# Neural-network predictions (not first-principles results)

crystal, space group, system, theory, result
Th₄PdSi₃, Pmm2, -, ML-r2SCAN, interband ε2 (1.25 eV) 31.8
CsCuTiSeS₂, Pnma, -, ML-r2SCAN+rVV10, Debye temperature 238 K
BiCrTeO₆, P4₂nm, temperature: 300 K, ML-r2SCAN, median free path (heat carriers) 28.7 nm
Ir₆P₂O, C2/m, -, ML-r2SCAN, transverse sound speed 2.44 km/s
SrVZr₂O₇, Cmcm, -, ML-r2SCAN+U, predicted least direct gap slope with log volume 0.57 eV
Rb₄LiTl₂I₄Br₅, Cc, -, ML-r2SCAN+rVV10, predicted least direct gap 1.35 eV
MgInGaSe4, I-4, -, ML-r2SCAN + SOC, conduction spin splitting 0.0 meV
La4Rh2In5, P2/m, -, ML-r2SCAN, reflectance (550 nm) 53.7 %